Estimates, from a fitted model

# ML-estimated static dielectric constant; ML-estimated bandgap [electron volts]
Li3Eu2Lu3W6O26, 13.4, 3.24
Y3LuO6, 11.8, 5.54
Ba1.88Sr0.12HoNbCe0.018O6.04, 39.7, 3.79
Rb1.54Cu0.9Ti7.1O16 [I4/m], 27.4, 2.30
Ca3LaNb3O12 [R-3, No. 148], 33.5, 4.25
Eu12TiO20, 19.1, 3.64
Pr2MgSnO6, 18.5, 4.67
CoZrNb2O8, 24.6, 2.31
BF, 4.11, 7.15
Na3YbScFeO6, 14.7, 2.93
Ba2DyNbCe0.0126Sm0.0054O6.04, 41.0, 3.77
Mn3Cr2Al6O15, 10.1, 3.35
NaCa4Bi3O9, 18.4, 3.28
KBiPd2O4, 15.4, 1.25
Gd2Pb2S2O5, 29.1, 2.16
CuC5ClO5, 3.89, 2.64
Ba2EuVO6, 20.1, 3.16
Rb6Co2O5, 9.0, 1.69
TmNiO4 [I41/amd], 11.8, 1.50
SrBr2O4, 8.1, 3.19
CdB4Ca4H6C2O18, 9.5, 5.42
palladium(I) chloride, 8.2, 1.51
KY4GaO8, 14.3, 5.20
Lu0.6Ce0.4VO4 [I41/amd], 11.0, 2.61
Rb0.94Cs0.06I, 4.87, 5.83
Cd0.7Ba0.3S, 12.2, 2.72
Pb2TiCd2O6, 57, 3.06
La0.9Bi0.1CoO2.992, 26.2, 0.59
Ce2GeO4Se, 15.4, 2.51
Sr2GdNbO6, 31.6, 3.98
NdFeS0.15O2.85, 19.4, 1.67
Y6SN12, 15.9, 2.06